Estimated by a model fitted to DFT

surrogate r²SCAN+rVV10 gives P63/mmc Ti2GaN(0001) on Cmcm TaB(111) a W_sep of 4.74 J/m^2.
surrogate r²SCAN+rVV10 predicts that a W(110) (Im-3m)/Ge4As2Te7(0001) (R-3m) stack (remark: this method failed a lab check: work of separation) has a W_sep of 2.03 J/m^2.
surrogate r²SCAN+rVV10 gives a NdBO3(100) (Pnma)/AlF3(0001) (R-3c) stack a W_sep of 1.25 J/m^2.
surrogate r²SCAN+rVV10 predicts that a ScN(100) (Fm-3m)/ZnSiN2(010) (Pna2_1) stack has a W_sep of 1.37 J/m^2.
surrogate r²SCAN+rVV10 gives Ir(001) on B-ended ReB2(0001) (rhenium diboride structure) (remark: this method has passed no lab check, and failed one on pairs that react) a W_sep of 4.45 J/m^2.
surrogate r²SCAN+rVV10 predicts that a Pt5Se4(001) (P2_1/c)/Rh2P(110) (Fm-3m) stack has a W_sep of 1.8 J/m^2.
surrogate r²SCAN+rVV10 gives a LaS(100) (Fm-3m)/Cr(110) (Im-3m) stack a W_sep of 1.77 J/m^2.
surrogate r²SCAN+rVV10 gives a CaGeN2(001) (I-42d)/CaO(100) (Fm-3m) stack a W_sep of 0.81 J/m^2.
surrogate r²SCAN+rVV10 predicts that a Ti5Si4(001) (P4_12_12)/Sm2O2S(0001) (P-3m1) stack (remark: this method failed a lab check: work of separation) has a W_sep of 1.9 J/m^2.
surrogate r²SCAN+rVV10 gives Pnma Ni2Ge(001) on Pmmn TaNi3(100) a W_sep of 4.14 J/m^2.
surrogate r²SCAN+rVV10 predicts that a RuAl2(101) (Fddd)/LaCuOSe(101) (P4/nmm) stack has a W_sep of 1.45 J/m^2.
surrogate r²SCAN+rVV10 gives an YCo5(11-21) (P6/mmm)/Y5Si3(10-10) (P6_3/mcm) stack a W_sep of 3.35 J/m^2.
surrogate r²SCAN+rVV10 gives a Nb4O5(100) (P4_2/nmc)/ZrW2(110) (Fd-3m) stack a W_sep of 4.05 J/m^2.
surrogate r²SCAN+rVV10 predicts that an YPt2(110) (Fd-3m)/HfSi2(010) (Cmcm) stack has a W_sep of 4.06 J/m^2.
surrogate r²SCAN+rVV10 predicts that Na(110) on top of delafossite-structured PtCoO2(01−12) (remark: this method has passed no lab check, and failed one on pairs that react) has a W_sep of 1.54 J/m^2.
surrogate r²SCAN+rVV10 predicts that C2/m Pt3Si(10-1) on R3c BiFeO3(11-20) (remark: this method failed a lab check: work of separation) has a W_sep of 2.12 J/m^2.
surrogate r²SCAN+rVV10 gives a LaRh2(100) (Fd-3m)/AuZn(111) (Pm-3m) stack a W_sep of 2.98 J/m^2.
surrogate r²SCAN+rVV10 gives a ScRh3(111) (Pm-3m)/Li2Te(111) (Fm-3m) stack (remark: this method failed a lab check: work of separation) a W_sep of 1.09 J/m^2.
surrogate r²SCAN+rVV10 gives a FeNi(100) (P4/mmm)/Lu2O3(110) (Ia-3) stack (remark: this method failed a lab check: work of separation) a W_sep of 1.99 J/m^2.
surrogate r²SCAN+rVV10 gives I4/mmm In(101) on R-3m RbErO2(10-14) (remark: this method failed a lab check: work of separation) a W_sep of 0.67 J/m^2.
surrogate r²SCAN+rVV10 predicts that a CrB4(100) (Pnnm)/SrBi2Ta2O9(100) (Cmc2_1) stack (remark: this method failed a lab check: work of separation) has a W_sep of 3.03 J/m^2.
surrogate r²SCAN+rVV10 predicts that an YSi2(10-10) (P6/mmm)/Zr(10-11) (P6_3/mmc) stack has a W_sep of 3.68 J/m^2.
surrogate r²SCAN+rVV10 gives Fm-3m NbN(100) on P4/nmm ThOTe(001) (remark: this method failed a lab check: work of separation) a W_sep of 0.76 J/m^2.
surrogate r²SCAN+rVV10 gives P63/mmc Ho(0001) on Fm-3m Rb2TeCl6(111) (remark: this method failed a lab check: work of separation) a W_sep of 1.9 J/m^2.
surrogate r²SCAN+rVV10 predicts that AgMg(110) on top of lithiophosphate-structured Li3PO4(010) (remark: this method failed a lab check: a work of adhesion's change between two substrates) has a W_sep of 0.53 J/m^2.
surrogate r²SCAN+rVV10 predicts that a MgF2(100) (P4_2/mnm)/Ho2O2Se(01-11) (P-3m1) stack has a W_sep of 0.74 J/m^2.
surrogate r²SCAN+rVV10 predicts that P41212 Ti5Si4(001) on I4/mmm OsAl2(001) (remark: this method failed a lab check: work of separation) has a W_sep of 3 J/m^2.
surrogate r²SCAN+rVV10 gives P-3m1 MgO2H2(0001) on C2/c ZnSiO3(100) a W_sep of 1.02 J/m^2.
surrogate r²SCAN+rVV10 predicts that Fd-3m MgCu2(100) on I4/mcm Ba3SiO5(001) (remark: this method failed a lab check: work of separation) has a W_sep of 1.13 J/m^2.
surrogate r²SCAN+rVV10 gives a SrPd5(11-21) (P6/mmm)/Mo(110) (Im-3m) stack a W_sep of 3.91 J/m^2.
surrogate r²SCAN+rVV10 gives a Pt2Si(101) (I4/mmm)/PtSi(101) (Pnma) stack a W_sep of 2.58 J/m^2.
surrogate r²SCAN+rVV10 gives a BaPd(010) (Cmcm)/NiSi2(110) (Fm-3m) stack a W_sep of 1.26 J/m^2.